Learned estimates of DFT results (not calculations):

1. CaGd6V4O20 (P-1, #2): ML-DFT-r2SCAN E-modulus 121 GPa
2. BaHf2Ga4Ag3Sn (P1, #1): ML-DFT-r2SCAN E-modulus 93 GPa
3. Y4C2O (I4/mmm, #139): ML-DFT-r2SCAN E-modulus 186 GPa
4. Ba3Sr2Mg5F25 (P212121, #19): ML-r2SCAN+U E-modulus 67 GPa
5. La4Cu2SnIr3 (I4/mcm): ML-DFT-r2SCAN E-modulus 69 GPa
6. Ba10CaBe3Sn2O21 (Pccn, #56): ML-DFT-r2SCAN E-modulus 111 GPa
7. Zr4CON2 (Pc, #7): ML-DFT-r2SCAN E-modulus 359 GPa
8. Cd3Al2Ge3O12 garnet: ML-DFT-r2SCAN E-modulus 210 GPa